Estimates for ideal, clean interfaces

formula, method, remark, work of separation [J/m²]
TiSi2 (010) [Fddd] grown on orthorhombic TiSi (001), surrogate r2SCAN+rVV10, -, 2.58
OsB2 (110) (ruthenium diboride type)/Mo (110) interface, surrogate r2SCAN+rVV10, "this method has passed no lab check, and failed one on pairs that react", 5.02
NiAs-type RhTe (10-10) grown on sulvanite-type Cu3TaTe4 (110), surrogate r2SCAN+rVV10, this method failed a lab check: work of separation, 0.71
orthorhombic BaAg2 (112) grown on fcc Pb (110), surrogate r2SCAN+rVV10, -, 1.26
hexagonal CuS (0001) grown on cubic Si (100), surrogate r2SCAN+rVV10, this method failed a lab check: work of separation, 1.88
Mo-ended MoB2 (0001) (rhombohedral MoB2 type)/Li (110) interface, surrogate r2SCAN+rVV10, "this method has passed no lab check, and failed one on pairs that react", 2.08
TaN (10-10) [P-6m2] grown on hexagonal LaGa2 (0001), surrogate r2SCAN+rVV10, -, 2.79
cubic TbHg (110) grown on bcc Mo (110), surrogate r2SCAN+rVV10, -, 3.21
trigonal AgScSe2 (10-10) grown on orthorhombic Au2O3 (100), surrogate r2SCAN+rVV10, -, 2.41
orthorhombic Mo2C (010) grown on trigonal HfTe2 (0001), surrogate r2SCAN+rVV10, -, 1.47
cubic YB12 (111) grown on trigonal SrMg2Sb2 (0001), surrogate r2SCAN+rVV10, this method failed a lab check: work of separation, 1.65
TaN (001) (rock salt structure)/Ba (110) interface, surrogate r2SCAN+rVV10, "this method has passed no lab check, and failed one on pairs that react", 1.18